crystalline Hf3VC4 on an amorphous SiO2 substrate
functional: ML-r2SCAN
remark: a learned potential made the glass; this method failed a lab check
effective work function: 4.10 eV

HfAl on an amorphous SiO2 substrate
functional: ML-r2SCAN
remark: a learned potential made the glass; this method failed a lab check
effective work function: 3.94 eV

Ni3Mo on amorphous Al2O3
functional: ML-r2SCAN
remark: a learned potential made the glass; this method failed a lab check
effective work function: 4.40 eV

crystalline Ti3Ir on an amorphous HfO2 substrate, interfacial oxygen 4.5 nm⁻²
functional: ML-r2SCAN
remark: a learned potential made the glass; this method failed a lab check
effective work function: 3.76 eV

crystalline Nb3TaC4 on an amorphous HfO2 substrate
functional: ML-r2SCAN
remark: a learned potential made the glass; this method failed a lab check
effective work function: 4.05 eV

Ru3Ti on amorphous ZrO2
functional: ML-r2SCAN
remark: a learned potential made the glass; this method failed a lab check
effective work function: 4.27 eV

CdHf on amorphous HfSiO4
functional: ML-r2SCAN
remark: a learned potential made the glass; this method failed a lab check
effective work function: 3.87 eV

Pt3Be on an amorphous SiO2 substrate
functional: ML-r2SCAN
remark: a learned potential made the glass; this method failed a lab check
effective work function: 5.00 eV

LaIn on an amorphous SiO2 substrate
functional: ML-r2SCAN
remark: a learned potential made the glass; this method failed a lab check
effective work function: 3.19 eV

Hf3Lu on amorphous ZrO2
functional: ML-r2SCAN
remark: a learned potential made the glass; this method failed a lab check
effective work function: 3.63 eV

crystalline Ta3ZrN4 on an amorphous Al2O3 substrate
functional: ML-r2SCAN
remark: a learned potential made the glass; this method failed a lab check
effective work function: 4.69 eV

MoOs on an amorphous ZrO2 substrate
functional: ML-r2SCAN
remark: a learned potential made the glass; this method failed a lab check
effective work function: 4.18 eV

Pt3Tc on an amorphous SiO2 substrate
functional: ML-r2SCAN
remark: a learned potential made the glass; this method failed a lab check
effective work function: 4.96 eV

crystalline RuTc on an amorphous ZrO2 substrate
functional: ML-r2SCAN
remark: a learned potential made the glass; this method failed a lab check
effective work function: 4.35 eV

Hf3Si on an amorphous HfO2 substrate
functional: ML-r2SCAN
remark: a learned potential made the glass; this method failed a lab check
effective work function: 3.50 eV

crystalline TaVN2 on an amorphous ZrO2 substrate
functional: ML-r2SCAN
remark: a learned potential made the glass; this method failed a lab check
effective work function: 3.65 eV

largely disordered ZrNi on an amorphous HfO2 substrate
functional: ML-r2SCAN
remark: a learned potential made the glass; this method failed a lab check
effective work function: 3.61 eV

Cu on an amorphous SiO2 substrate
functional: ML-r2SCAN
remark: a learned potential made the glass; this method failed a lab check
effective work function: 4.12 eV

Ba3Hf on an amorphous ZrO2 substrate
functional: ML-r2SCAN
remark: a learned potential made the glass; this method failed a lab check
effective work function: 3.55 eV

TcW on an amorphous Al2O3 substrate
functional: ML-r2SCAN
remark: a learned potential made the glass; this method failed a lab check
effective work function: 4.12 eV

crystalline IrN on an amorphous SiO2 substrate
functional: ML-r2SCAN
remark: a learned potential made the glass; this method failed a lab check
effective work function: 4.72 eV

Zr3Pd on an amorphous ZrO2 substrate
functional: ML-r2SCAN
remark: a learned potential made the glass; this method failed a lab check
effective work function: 3.70 eV

crystalline CrRh on an amorphous Al2O3 substrate
functional: ML-r2SCAN
remark: a learned potential made the glass; this method failed a lab check
effective work function: 4.64 eV

crystalline HfN on an amorphous HfO2 substrate
functional: ML-r2SCAN
remark: a learned potential made the glass; this method failed a lab check
effective work function: 3.55 eV